Surrogate-model predictions

According to ML-r2SCAN+rVV10, trigonal ZrTe₂(0001) on a CrB-type NiB(010) substrate has a work of separation of 0.75 J/m².

At the ML-r2SCAN+rVV10 level, orthorhombic ScGe(111) on a cubic YB₁₂(100) substrate shows a work of separation of 2.76 J/m².

At the ML-r2SCAN+rVV10 level, La(001) on NiGe(111) (MnP structure) (remark: this method has passed no lab check, and failed one on pairs that react) shows a work of separation of 2.73 J/m².

At the ML-r2SCAN+rVV10 level, cubic FeNi₃(110) on a hexagonal Co(10-11) substrate shows a work of separation of 4.54 J/m².

At the ML-r2SCAN+rVV10 level, trigonal BaMg₂P₂(0001) on a tetragonal Bi₂O₂Se(101) substrate shows a work of separation of 1.09 J/m².

At the ML-r2SCAN+rVV10 level, hexagonal VP(10-10) on a CaCu5-type ThIr₅(0001) substrate shows a work of separation of 4.28 J/m².

At the ML-r2SCAN+rVV10 level, Pm-3m TbZn(111) on I41/amd TbPO4(110) (remark: this method failed a lab check: work of separation) shows a work of separation of 1.46 J/m².

At the ML-r2SCAN+rVV10 level, tetragonal Zr₂Ni(101) on a tetragonal AgGaS₂(110) substrate (remark: this method failed a lab check: work of separation) shows a work of separation of 3.14 J/m².

According to ML-r2SCAN+rVV10, tetragonal TiGa₃(001) on a rhombohedral RbPrSe₂(0001) substrate (remark: this method failed a lab check: work of separation) has a work of separation of 0.37 J/m².

According to ML-r2SCAN+rVV10, R-3 ZnTiO3(0001) on C2/m Ga4GeO8(20-1) has a work of separation of 0.53 J/m².

According to ML-r2SCAN+rVV10, fcc Al(100) on a L10 NbIr(101) substrate has a work of separation of 3.84 J/m².

At the ML-r2SCAN+rVV10 level, hexagonal VB₂(10-11) on an orthorhombic P₂O₅(100) substrate (remark: this method failed a lab check: work of separation) shows a work of separation of 0.4 J/m².

At the ML-r2SCAN+rVV10 level, AgMg(110) on Hf-ended SrHfO3(101) (orthorhombic perovskite structure) (remark: this method failed a lab check: a work of adhesion's change between two substrates) shows a work of separation of 1.13 J/m².

According to ML-r2SCAN+rVV10, rhombohedral MgCN₂(01-12) on an α-ThSiO₄(110) substrate has a work of separation of 1.15 J/m².

At the ML-r2SCAN+rVV10 level, rhombohedral Bi₂GeTe₄(0001) on a cubic Si(110) substrate shows a work of separation of 0.65 J/m².

According to ML-r2SCAN+rVV10, RuAl(110) on a VN(110) substrate (remark: this method has passed no lab check, and failed one on pairs that react) has a work of separation of 3.69 J/m².

At the ML-r2SCAN+rVV10 level, Ti(0001) on a SrO(110) substrate (remark: this method failed a lab check: a work of adhesion's change between two substrates) shows a work of separation of 2.28 J/m².

At the ML-r2SCAN+rVV10 level, Fm-3m Cu(100) on P63/mcm Nb5N6(10-10) shows a work of separation of 3.37 J/m².

According to ML-r2SCAN+rVV10, cubic FeNi₃(100) on a cubic Sr₃SnO(110) substrate has a work of separation of 1.52 J/m².

According to ML-r2SCAN+rVV10, I41/amd Mo2N(001) on P42/mnm CrO2(110) has a work of separation of 2.53 J/m².

According to ML-r2SCAN+rVV10, hcp Lu(0001) on a trigonal SrMg₂N₂(0001) substrate (remark: this method failed a lab check: work of separation) has a work of separation of 1.89 J/m².

At the ML-r2SCAN+rVV10 level, Pm-3m MgAu(110) on Fm-3m CdF2(110) (remark: this method failed a lab check: work of separation) shows a work of separation of 1.51 J/m².

At the ML-r2SCAN+rVV10 level, B2 HoMg(110) on an α-Ti₂Se(010) substrate shows a work of separation of 2.41 J/m².

According to ML-r2SCAN+rVV10, α-Ga(111) on a hexagonal Ba₄Ta₂O₉(10-10) substrate (remark: this method failed a lab check: work of separation) has a work of separation of 0.72 J/m².

According to ML-r2SCAN+rVV10, C15 ScNi₂(100) on a trirutile ZnSb₂O₆(100) substrate (remark: this method failed a lab check: work of separation) has a work of separation of 4.66 J/m².

At the ML-r2SCAN+rVV10 level, tetragonal TiAl(101) on an α-CdP₂(100) substrate (remark: this method failed a lab check: work of separation) shows a work of separation of 1.83 J/m².

At the ML-r2SCAN+rVV10 level, R-3m PdCoO2(0001) on Fddd TiGe2(111) shows a work of separation of 4.02 J/m².

At the ML-r2SCAN+rVV10 level, tetragonal TaAs(001) on a cubic La(100) substrate shows a work of separation of 3.37 J/m².

At the ML-r2SCAN+rVV10 level, hexagonal Ru(10-10) on a cubic ZrIr₃(110) substrate shows a work of separation of 5.2 J/m².

According to ML-r2SCAN+rVV10, β′-NbRu(110) on a tetragonal CoPt(001) substrate has a work of separation of 5.55 J/m².

At the ML-r2SCAN+rVV10 level, Pm-3m LaPd3(111) on P-3c1 Mg4Nb2O9(0001) (remark: this method failed a lab check: work of separation) shows a work of separation of 1.31 J/m².

At the ML-r2SCAN+rVV10 level, hexagonal InGaO₃(11-20) on a monoclinic Ga₂O₃(100) substrate shows a work of separation of 1.11 J/m².